# Values estimated by a neural network (not simulated directly)

When ZrPt4Ga4 (space group I4/m) is calculated with ML-DFT (r2SCAN), the ε2^inter(3 eV) is 15.1.
We ran ML-r2SCAN+U on MnTiF6 (space group R-3, No. 148) and found that its energy offset of the next same-spin conduction band is 0.00 eV.
When La2MgSiO6 (space group R-3, No. 148) is calculated with ML-r2SCAN+SOC, the band gap Eg including spin-orbit coupling (r2SCAN) is 4.69 eV.
When Y3Nb2Ga12Cu6Ru (space group P6/mmm, No. 191) is calculated with ML-DFT (r2SCAN), the Young's modulus of elasticity is 174 GPa.
When Ho2Te3 (space group Fddd, No. 70) is calculated with ML-r2SCAN+rVV10, the A^U is 0.190.
We ran ML-hybrid DFT (HSE06) on C14H18Br4Ga4 (space group P-6c2, No. 188) and found that its predicted band gap including spin-orbit coupling is 4.11 eV.
When Ba2CaH3O9 (space group R-3c, No. 167) is calculated with ML-r2SCAN+U+rVV10, the predicted direct gap Eg^dir is 0.57 eV.
We ran ML-r2SCAN shifted to the HSE06 gap on CaEu6Mg2H26Ru4 (space group P-3m1, No. 164) and found that its Δn(589 nm) is 0.111.
We ran ML-r2SCAN and r2SCAN+rVV10 on C22H28N2O4 (space group P-1, No. 2) and found that its wavenumber of the highest-lying longitudinal polar phonon is 3292 cm^-1.
We ran ML-r2SCAN with HSE06 band edges on Hg_Cd in Zn2Cd9HgTe12 (space group P-43m, No. 215) (in the growth that favours it most) (remark: further charges may be stable) and found that its E_f(q = 0, EF = E_VBM) is 0.01 eV.
We ran ML-r2SCAN+rVV10 on Ta4Ti3As8S24 (space group P3m1, No. 156) and found that its plasma frequency along the direction where it is highest is 1.56 eV.
When La2Ir6Al (space group R-3m, No. 166) is calculated with ML-DFT (r2SCAN), the net magnetic moment μ is 0.001 Bohr magnetons per atom.